Values estimated by a neural network for real and hypothetical materials:

ML-r2SCAN predicts that Pt4Zn7 [Cm] has a predicted E_gap of 0.00 eV.
ML-r2SCAN predicts that ScRu6Ga5 [Immm] has an intraband plasma frequency of 4.70 eV.
ML-r2SCAN predicts that SrWO3F2 [P21] (remark: without LO-TO splitting) has a highest Γ-point phonon frequency of 979 cm⁻¹.
ML-r2SCAN gives crystalline W3TaC4/amorphous Al2O3, with 7 O/nm² at the interface (remark: a learned potential made the glass; this method failed a lab check) an EWF of 4.67 eV.
ML-r²SCAN with HSE06 band edges gives Sr on the Ca site in dicalcium silicide [Pnma] (remark: further charges may be stable) a (0/1+) donor level above the valence band of 0.01 eV.
ML-r²SCAN+rVV10 gives Sr2MgSc2Al8Te18 [P-1] (temperature: 300) an isotopically pure average lattice thermal conductivity at 300 K (r2SCAN, BTE) of 0.61 W/(m K).
ML-r²SCAN+rVV10 gives a-B0.3Hf0.25Zr0.23Nb0.22O1.96 (remark: a learned potential made the glass) an E of 96 GPa.
ML-r2SCAN gives Al4Si2C5 [P1] an electronic dielectric constant of 6.86.
ML-r²SCAN+rVV10 predicts that amorphous Sb24Se39Te37 (remark: a learned potential made the glass) has a density ρ of 5.45 g/cm3.
ML-r2SCAN gives Ru3Hf/amorphous ZrO2 (remark: a learned potential made the glass; this method failed a lab check) an EWF of 4.20 eV.
ML-r2SCAN predicts that Sr5In7HgAu2 [R3m] has a predicted E_gap of 0.00 eV.
ML-DD-r²SCANH with spin-orbit coupling predicts that MnWSiO6 [P312] has a predicted E_gap of 3.42 eV.